Estimated by a model fitted to DFT

We ran estimated r2SCAN+rVV10 on corundum-structured In2O3(11−20) covered by Au(111) (remark: this method failed a lab check: a work of adhesion's change between two substrates) and found that its work of separation is 0.98 J/m2.
We ran estimated r2SCAN+rVV10 on P4/nmm Ta2Se(001) on Pm-3m NbO(100) and found that its work of separation is 1.38 J/m2.
We ran estimated r2SCAN+rVV10 on Pm-3m NbIr3(111) on Pm-3m ScPt3(111) and found that its work of separation is 5.42 J/m2.
When K2S(110) [Fm-3m] on K2UO4(001) [I4/mmm] is calculated with estimated r2SCAN+rVV10, the work of separation is 0.29 J/m2.
When La4Ti3O12(0001) [R-3] on CdTe(111)A [F-43m] is calculated with estimated r2SCAN+rVV10, the work of separation is 0.43 J/m2.
We ran estimated r2SCAN+rVV10 on Ir(111) [Fm-3m] on PrAlO3(0001) [R-3c] (remark: this method failed a lab check: work of separation) and found that its work of separation is 1.25 J/m2.
When WO2(111) covered by NiAl(110) is calculated with estimated r2SCAN+rVV10 (remark: this method has passed no lab check, and failed one on pairs that react), the work of separation is 1.96 J/m2.
We ran estimated r2SCAN+rVV10 on MnIr(101) [P4/mmm] on AlInN2(100) [Pmc2_1] [wurtzite (11-20)] (remark: this method failed a lab check: work of separation) and found that its work of separation is 2.52 J/m2.
We ran estimated r2SCAN+rVV10 on SrPd2(111) [Fd-3m] on Ag(100) [Fm-3m] and found that its work of separation is 1.78 J/m2.
We ran estimated r2SCAN+rVV10 on PrCd(111) [Pm-3m] on FeP2(010) [Pnnm] (remark: this method failed a lab check: work of separation) and found that its work of separation is 2.7 J/m2.
We ran estimated r2SCAN+rVV10 on YRh2(111) [Fd-3m] on CoGa3(111) [P4_2/mnm] and found that its work of separation is 3.56 J/m2.
We ran estimated r2SCAN+rVV10 on I4/mmm Mn2Au(001) on P4/mbm Mo3B2(110) and found that its work of separation is 4.81 J/m2.
We ran estimated r2SCAN+rVV10 on ZnF2(101) [P4_2/mnm] on BaSiO3(001) [P2_12_12_1] and found that its work of separation is 1.04 J/m2.
We ran estimated r2SCAN+rVV10 on R-3 TiNb3O6(10-11) on I-42d ZnGeP2(110) and found that its work of separation is 1.24 J/m2.
When I4/mmm ZrAl3(101) on F-43m ZnSe(110) is calculated with estimated r2SCAN+rVV10 (remark: this method failed a lab check: work of separation), the work of separation is 1.31 J/m2.
When Ru(0001) [P6_3/mmc] on IrGe(001) [Pnma] is calculated with estimated r2SCAN+rVV10, the work of separation is 3.79 J/m2.